ML-r2SCAN+rVV10 gives monoclinic Ga2Te2Se in Cc a mean lattice thermal conductivity with one isotope of each element at 300 K by the Boltzmann equation in r2SCAN of 3.16 W/(m K). ML-r2SCAN gives triclinic CuAl3Te5 in P1 a formation energy of -0.49 eV/atom. ML-HSE06 gives interstitial H in MgZn2N2 in P-3m1 (remark: further charges may be stable) a transition level above valence band (+1/0) of 1.43 eV. ML-HSE06 gives monoclinic CsBiS2(33-1) in C2/c (from the bulk band edges) an ionization energy of 4.89 eV. ML-r2SCAN predicts that orthorhombic Pb2NbRu3 in Cmmm has a shear modulus of 59 GPa. ML-r2SCAN predicts that AgNiCoO4 in Pban (remark: without LO-TO splitting) has a highest zone-center phonon frequency of 663 cm-1. ML-HSE06 with spin–orbit coupling predicts that GaAs0.0625Sb0.9375/Al0.25Ga0.75Sb on GaAs(001) (remark: this method failed a lab check) has a hole barrier from the first layer into the second of 0.07 eV. ML-r2SCAN predicts that Mo3Ca on top of ZrO2, interfacial oxygen 7 nm⁻² (remark: a learned potential made the glass) has a unrelaxed work of separation of 3.11 J/m². ML-r2SCAN gives amorphous 72.4ZnO-14.9Al2O3-10.3WO3-2.3MgO (mol%) (remark: a learned potential made the glass) a static dielectric constant of 12.1. ML-r2SCAN predicts that hexagonal K2Rb2AcNpTe5(10-12) in P63 has a surface energy of 0.33 J/m2. ML-HSE06 with spin–orbit coupling predicts that the MgZnO (Mg fraction 0.25)/AlGaN (Al fraction 0.5) heterojunction, coherently strained to (0001)-oriented ZnO (remark: this method failed a lab check) has an electron barrier from the first layer into the second of 0.55 eV. ML-r2SCAN predicts that largely disordered Zr3Pt on top of HfSiO4 (remark: a learned potential made the glass; this method failed a lab check) has an effective work function of 3.89 eV.